# Values estimated by a neural network for possibly hypothetical materials

According to ML-r2SCAN, orthorhombic HfFe$_2$SiC (Cmcm, #63) has a ρ$_{0λ}$ product of 34 ×10⁻¹⁶ Ω m².
According to ML-r2SCAN, hexagonal BaSr$_2$Ga$_5$ (P6$_3$/mmc, #194) has a ρ$_{0λ}$ product of 30 ×10⁻¹⁶ Ω m².
According to ML-r2SCAN, LaGe3AsRh6 (R3m) has a ρ$_{0λ}$ product of 21 ×10⁻¹⁶ Ω m².
According to ML-r2SCAN, orthorhombic Sr$_{16}$Ga$_2$AgAu$_3$ (Cmme, #67) has a ρ$_{0λ}$ product of 48 ×10⁻¹⁶ Ω m².
At the ML-r2SCAN level, monoclinic Y$_2$Mg$_4$TiGe$_6$O$_2$ (C2/m, #12) shows a ρ$_{0λ}$ product of 39 ×10⁻¹⁶ Ω m².
At the ML-r2SCAN level, orthorhombic Ca$_2$CuIn$_2$ (Immm, #71) shows a ρ$_{0λ}$ product of 18 ×10⁻¹⁶ Ω m².
According to ML-r2SCAN, orthorhombic Ti$_2$InSi$_3$ (Amm2, #38) has a ρ$_{0λ}$ product of 21 ×10⁻¹⁶ Ω m².
At the ML-r2SCAN level, La2Rh2Mn (Immm) shows a ρ$_{0λ}$ product of 19 ×10⁻¹⁶ Ω m².
At the ML-r2SCAN level, hexagonal Ca$_3$Pd$_2$Au$_2$Ge$_4$ (P$\bar{6}$m2, #187) shows a ρ$_{0λ}$ product of 15 ×10⁻¹⁶ Ω m².
According to ML-r2SCAN, CaZnSi2 (Cmcm) has a ρ$_{0λ}$ product of 19 ×10⁻¹⁶ Ω m².
At the ML-r²SCAN+rVV10 level, orthorhombic La$_3$SnO (Imm2, #44) shows a ρ$_{0λ}$ product of 23 ×10⁻¹⁶ Ω m².
According to ML-r2SCAN, cubic MnCu$_{17}$Au$_6$ (Fm$\bar{3}$m, #225) has a ρ$_{0λ}$ product of 13 ×10⁻¹⁶ Ω m².